Values estimated by a neural network for materials that may not exist (not first-principles results):

Sc16Co4Cu3Ni9 (#115), (1 0 0) facet | ML-r2SCAN meta-GGA | surface energy 1.64 J/m²
Ag4P2S7 (#15), N dopant on a S site, in the growth that favours it most | ML-r2SCAN with HSE06 band edges (remark: further charges may be stable) | formation energy with Fermi level in mid gap 1.20 eV
Hg5Al2Te8 (#2) | ML-r2SCAN meta-GGA | energy of formation -0.30 eV per atom
a-ZrPbBiTiOx (Zr:Pb:Bi:Ti = 38:29:21:12) | ML-r2SCAN+rVV10 (remark: a learned potential made the glass) | formation energy -2.58 eV/atom
PoZr3O8 (P1), Zr vacancy, in the growth that favours it most | ML-r2SCAN with HSE06 band edges (remark: further charges may be stable) | formation energy with Fermi level in mid gap 1.41 eV
Cu2CdSiTe4(001) covered by monoclinic BiVO4(010), coincidence cell 2 | ML-r2SCAN+rVV10 with HSE06 band edges | valence offset (film less substrate) -2.72 eV
ScRu4Cu4 (#142) | ML-r2SCAN meta-GGA | plasma frequency 3.60 eV
a-Ga–Ge–Se (19 at.% Ga, 41 at.% Ge and 40 at.% Se) | ML-r2SCAN+rVV10 (remark: a learned potential made the glass) | formation energy -0.20 eV/atom
Mg4Nb3Ge5S6 (#164) | ML-r2SCAN meta-GGA (remark: without LO-TO splitting) | top optical phonon 401 cm⁻¹
LaSeF(0001) deposited on PrBr3(10-10) | ML-r2SCAN+rVV10 (remark: this method failed a lab check) | work of separation 0.32 J/m²
Ag0.5K0.5NbO3–Na0.5K0.5SbO3 heterointerface, pseudomorphic on K0.5Na0.5NbO3(001) | an ML model of a dielectric-dependent hybrid+SOC (remark: this method failed a lab check) | hole barrier from the first layer into the second 0.87 eV
a-Ge–Sb–Te (52 at.% Ge, 17 at.% Sb and 31 at.% Te) | ML-r2SCAN+rVV10 (remark: a learned potential made the glass) | Young's modulus 38.9 GPa
C15H9AsHf2O3 (#2) | ML-r2SCAN+rVV10 | hole mass 8.3 m_e
FeTa(P2O7)2 (#1) | ML-r2SCAN+U and HSE06 | electronic permittivity 2.89
film of Pt(111) on Li3PO4(110) | ML-r2SCAN+rVV10 (remark: this method failed a lab check) | work of separation 0.65 J/m²
WB(001) on a BaGeO3(001) substrate | ML-r2SCAN+rVV10 with HSE06 band edges (remark: this method failed a lab check) | electron barrier 0.83 eV
Zr6CoPd (#139) | ML-r2SCAN meta-GGA | energy of formation -0.20 eV per atom
Sc3Mo/a-ZrO2 interface | ML-r2SCAN meta-GGA (remark: a learned potential made the glass; this method failed a lab check) | effective work function 3.58 eV
Ru2WSi (#123), (1 1 1) facet | ML-r2SCAN meta-GGA | surface energy 2.48 J/m²
amorphous P66As34 | ML-r2SCAN+rVV10 (remark: a learned potential made the glass) | density 3.51 g/cm³
amorphous Ti36Zn34Ge30 oxide | ML-r2SCAN meta-GGA (remark: a learned potential made the glass) | static dielectric constant 15.3
ordered Mg0.125Zn0.875Te (#216), Hf dopant on a Zn site, in the growth that favours it most | ML-r2SCAN with HSE06 band edges (remark: further charges may be stable) | formation energy with Fermi level in mid gap 1.89 eV
ZnBO2 (#122), B on the O site | ML-HSE06 hybrid DFT (remark: further charges may be stable) | transition level above valence band (0/-1) 1.48 eV
Mo3Si on ZnS(001) | ML-r2SCAN meta-GGA | interface energy 1.47 J/m²
Pb2ZrTiO6(110) [perovskite (100)] covered by zinc-blende BN(100) | ML-r2SCAN+rVV10 with HSE06 band edges | valence offset (film less substrate) 1.02 eV
RbKS (#129) | ML-r2SCAN+rVV10 | mean lattice thermal conductivity with one isotope of each element at 300 K by the Boltzmann equation in r2SCAN 1.34 W/(m K)
MoO3(100) deposited on t-ZrO2(101) | ML-r2SCAN+rVV10 (remark: this method failed a lab check) | work of separation 0.44 J/m²
BaMg2Sn2 (#129) | ML-r2SCAN meta-GGA | plasma frequency 3.85 eV
Ni37Ir2O40 (#2) | ML-r2SCAN+U | predicted band gap 1.57 eV
BaCu2Pd3 (P213) | ML-r2SCAN meta-GGA | energy of formation -0.32 eV per atom
MgSb2S4 (#1), Sb self-interstitial | ML-r2SCAN with HSE06 band edges (remark: further charges may be stable) | transition level above valence band (0/-1) 1.41 eV
NiTe2 (Pa-3) | ML-r2SCAN meta-GGA | plasma frequency 1.84 eV